Estimates from a network trained on simulations for materials that may not exist (not first-principles results)

a-InGeTeSe (atomic ratio In:Ge:Te:Se = 18:11:11:60) was studied in ML-r2SCAN (remark: a learned potential made the glass), where its static dielectric constant equals 15.8.
Within ML-r2SCAN, amorphous Si50La36N14 oxide (remark: a learned potential made the glass) is found to have a static dielectric constant of 11.9.
Within ML-r2SCAN, amorphous Ge8Si4S88 (remark: a learned potential made the glass) is found to have a static dielectric constant of 4.83.
Within ML-r2SCAN, amorphous As76Nb20Y4 oxide (remark: a learned potential made the glass) is found to have a static dielectric constant of 11.9.
Within ML-r2SCAN, amorphous Si73Y21Al6 oxynitride with 42% N (remark: a learned potential made the glass) is found to have a static dielectric constant of 9.3.
Within ML-r2SCAN, a-Hf–Zr–O–N (30.7 at.% Hf, 9.2 at.% Zr, 21.1 at.% O and 39.1 at.% N) (remark: a learned potential made the glass) is found to have a static dielectric constant of 27.3.
Within ML-r2SCAN, amorphous La62W30Si8 oxide (remark: a learned potential made the glass) is found to have a static dielectric constant of 18.3.
a-Bi22.4Ta12.6O65 was studied in ML-r2SCAN (remark: a learned potential made the glass), where its static dielectric constant equals 26.9.